Machine-learning estimates, not calculations

| Crystal | Symmetry | Case | Method | Result |
|---|---|---|---|---|
| β-Si<sub>3</sub>N<sub>4</sub> | P6<sub>3</sub>/m | N–Na defect pair (N<sub>i</sub>–Na<sub>Si</sub>) | estimated HSE06 | pairing energy (isolated defects minus complex) for Na<sub>Si</sub><sup>0</sup> + N<sub>i</sub><sup>+</sup> → (Na<sub>Si</sub>–N<sub>i</sub>)<sup>+</sup> 2.8 eV |
| m-HfO<sub>2</sub> | - | Sr–Ba defect pair (Sr<sub>Hf</sub>–Ba<sub>Hf</sub>) | ML-predicted HSE06 | pairing energy (isolated defects minus complex) for Ba<sub>Hf</sub><sup>2-</sup> + Sr<sub>Hf</sub><sup>2-</sup> → (Ba<sub>Hf</sub>–Sr<sub>Hf</sub>)<sup>4-</sup> -0.38 eV |